formula; symmetry; method; adsorption energy of oxygen from HSE06 with the D4 dispersion correction [eV]
(100)-oriented orthorhombic HfBeB2 surface; No. 62; an ML model of the study of adsorption in HSE06+D4 (starting from r2SCAN's structures); -2.66